Approximate values from a learned model for known or invented materials:

crystal & symmetry & method & remark & result \\
\hline
La(111)–TiAl-terminated Ti$_{3}$AlC(001) (antiperovskite type) interface & - & ML-r²SCAN+rVV10 & this method failed a lab check & work of separation 2.16 J/m² \\
Ca$_{2}$NiRuW$_{2}$ & No. 72 & ML-DFT-HSE06 & - & estimated band gap 0.00 eV \\
NdLuTi2O7 & Ima2 & ML-r²SCAN+U and HSE06 & - & electronic permittivity 4.82 \\
a-(Ta$_{2}$O$_{5}$)$_{0.5}$(Bi$_{2}$O$_{3}$)$_{0.33}$(La$_{2}$O$_{3}$)$_{0.17}$ & - & ML-r²SCAN+rVV10 & a learned potential made the glass & Young's modulus 71 GPa \\